Formula & Theory & Remark & Young's modulus of elasticity [GPa] \\
\hline
a-Te0.5S0.36Ge0.09Se0.05 & ML-r2SCAN+rVV10 & a learned potential made the glass & 17.3 \\
amorphous aluminum tungsten silicon zirconium oxynitride (Al0.47W0.24Si0.18Zr0.11O1.746N0.173) & ML-r2SCAN+rVV10 & a learned potential made the glass & 95 \\
a-Hf0.79W0.13La0.08Ox & ML-r2SCAN+rVV10 & a learned potential made the glass & 117 \\
amorphous In63Mg23Ga8V6 oxide & ML-r2SCAN+rVV10 & a learned potential made the glass & 111 \\
Ca0.72Hf0.25B0.03 metallic glass & ML-r²SCAN & a learned potential made the glass; the modulus is about 15% above a fully relaxed glass's & 21.5 \\
amorphous As54B46 oxynitride with 59% N & ML-r2SCAN+rVV10 & a learned potential made the glass & 86 \\
a-Si0.41Na0.4Zr0.19O1.4 & ML-r2SCAN+rVV10 & a learned potential made the glass & 61 \\
a-Si0.51Zn0.34B0.15O1.58 & ML-r2SCAN+rVV10 & a learned potential made the glass & 59 \\
a-Se0.34Ge0.28Sb0.2Te0.18 & ML-r2SCAN+rVV10 & a learned potential made the glass & 24.2 \\
a-Nb0.38Ti0.37Si0.25O2.19 & ML-r2SCAN+rVV10 & a learned potential made the glass & 78 \\
a-Zn0.55Ba0.45Ox & ML-r2SCAN+rVV10 & a learned potential made the glass & 51.7 \\
a-Ta0.68Ti0.18Ge0.11Nb0.03O2.35 & ML-r2SCAN+rVV10 & a learned potential made the glass & 91 \\
amorphous Sn30Zr46Se24 & ML-r2SCAN+rVV10 & a learned potential made the glass & 71 \\
a-Se0.47Te0.41In0.12 & ML-r2SCAN+rVV10 & a learned potential made the glass & 20.6 \\
amorphous Si63K19Na11P7 oxide & ML-r2SCAN+rVV10 & a learned potential made the glass & 41.7 \\
amorphous hafnium silicon magnesium aluminum oxynitride (Hf0.52Si0.3Mg0.13Al0.05O1.23N0.41) & ML-r2SCAN+rVV10 & a learned potential made the glass & 139 \\